Machine-learning estimates, not calculations

Q: What does ML-predicted r²SCAN+rVV10 give for Zr<sub>5</sub>Al<sub>3</sub>C (10-11) [P6<sub>3</sub>/mcm] grown on KPrS<sub>2</sub> (10-14) [R-3m] (remark: this method failed a lab check: work of separation)?
A: The work of separation is 1.28 J/m².

Task: estimate the ML-predicted r²SCAN+rVV10 result for TaS<sub>2</sub> (0001) [P6<sub>3</sub>/mmc] grown on Ti<sub>3</sub>Al (10-10) [P6<sub>3</sub>/mmc].
Answer: work of separation 2.97 J/m²

Q: What does ML-predicted r²SCAN+rVV10 give for Pt<sub>3</sub>Te<sub>4</sub> (0001) [R-3m] grown on AuSn (10-10) [P6<sub>3</sub>/mmc]?
A: The work of separation is 0.69 J/m².

Task: estimate the ML-predicted r²SCAN+rVV10 result for Co<sub>2</sub>MnSi (211) [Fm-3m] grown on Ta<sub>2</sub>Ni (211) [I4/mcm].
Answer: work of separation 4.88 J/m²

Q: What does ML-predicted r²SCAN+rVV10 give for Pm-3m Ni3Ge(100) on C2/m NbTe2(10-1)?
A: The work of separation is 2.2 J/m².

Q: What does ML-predicted r²SCAN+rVV10 give for InVO<sub>4</sub> (010) [Cmcm] grown on KLaO<sub>2</sub> (0001) [R-3m]?
A: The work of separation is 0.68 J/m².

Q: What does ML-predicted r²SCAN+rVV10 give for Cmcm Pd3S(001) on I-42d CaGeN2(100) (remark: this method failed a lab check: work of separation)?
A: The work of separation is 2.22 J/m².

Q: What does ML-predicted r²SCAN+rVV10 give for ZnS (0001)A [P6<sub>3</sub>mc] [4H polytype] grown on NaErS<sub>2</sub> (0001) [R-3m]?
A: The work of separation is 0.45 J/m².